Rough figures, taken from calculations and perturbed at random

{"compound": "α-Al2O3", "system": "carbon atom occupying an aluminum site paired with a lanthanum atom occupying an aluminum site", "method": "approximate HSE06", "remark": "C_Al–La_Al(-3) has rearranged away from the named sites", "energy of the -2/-3 transition above the valence band top [eV]": 6.34}
{"compound": "polar orthorhombic HfO2", "space_group": "Pca21", "system": "complex of C in place of one O atom and a C atom occupying an O site", "method": "approximate HSE06", "remark": "a level of C_O–C_O may be missing", "pair binding energy (C_O(0) + C_O(0) → C_O–C_O(0)) [eV]": 4.82}